Properties predicted by machine learning for possibly hypothetical materials

MnH2CInO6 (P-1) was studied in ML-r2SCAN+U, where its effective mass of a hole (m*h) equals 9.3 m₀. Within ML-r2SCAN, Sr2CdSb3S6Cl3 (C2/m) is found to have an effective mass of a hole (m*h) of 1.26 m₀. Sr2OF2 (P-3m1, trigonal) was studied in ML-r2SCAN, where its effective mass of a hole (m*h) equals 7.9 m₀. Within ML-r2SCAN, TiSi39C40 (Pm, monoclinic) is found to have an effective mass of a hole (m*h) of 0.88 m₀.